# Estimates from a network trained on simulations for known or invented materials (not simulated directly)

With ML-r2SCAN+rVV10, we obtain for R-3m TlBiS2(10-14) on P42/mnm CoGa3(001) (remark: this method failed a lab check) a work of interfacial separation of 1.4 J m-2.
With ML-r2SCAN+rVV10, we obtain for orthorhombic Nb3B4(001) on monoclinic lanthanum disilicate (001) (remark: this method failed a lab check) a work of interfacial separation of 1.7 J m-2.
With ML-r2SCAN+rVV10, we obtain for tetragonal tungsten trioxide (001) on orthorhombic Ge2ON2(110) (remark: this method failed a lab check) a work of interfacial separation of 0.8 J m-2.
Calculations on tetragonal molybdenum disilicide (001) on hexagonal vanadium aluminum carbide (0001) with ML-r2SCAN+rVV10 (remark: this method failed a lab check) yield a work of interfacial separation of 5.0 J m-2.
With ML-r2SCAN+rVV10, we obtain for monoclinic Ni3Sn4(100) on orthorhombic calcium stannate (010) (remark: this method failed a lab check) a work of interfacial separation of 1.9 J m-2.
With ML-r2SCAN+rVV10, we obtain for cubic strontium fluoride (110) on aluminum sulfide (100) (C2/m) (remark: this method failed a lab check) a work of interfacial separation of 0.6 J m-2.
With ML-r2SCAN+rVV10, we obtain for cubic HfMo2(110) on tetragonal copper indium sulfide (110) (remark: this method failed a lab check) a work of interfacial separation of 3.1 J m-2.
With ML-r2SCAN+rVV10, we obtain for orthorhombic Li2PdO2(001) on rhombohedral copper indium oxide (11-20) (remark: this method failed a lab check) a work of interfacial separation of 1.2 J m-2.
With ML-r2SCAN+rVV10, we obtain for rhombohedral Bi3Se4(0001) on cubic beryllium selenide (110) (remark: this method failed a lab check) a work of interfacial separation of 0.2 J m-2.
Calculations on P63/m Nb3Te4(10-10) on I41/a SrWO4(001) with ML-r2SCAN+rVV10 (remark: this method failed a lab check) yield a work of interfacial separation of 0.8 J m-2.
Calculations on Ibam SiS2(110) on P-3m1 Co2AlSi2(0001) with ML-r2SCAN+rVV10 (remark: this method failed a lab check) yield a work of interfacial separation of 0.2 J m-2.
Calculations on cubic ruthenium ditelluride (100) on monoclinic arsenic telluride (201) with ML-r2SCAN+rVV10 (remark: this method failed a lab check) yield a work of interfacial separation of 0.5 J m-2.